According to ML-DFT-r2SCAN, N2 Na1 Se5 (Pnma) has a bulk modulus B0 of 12 GPa.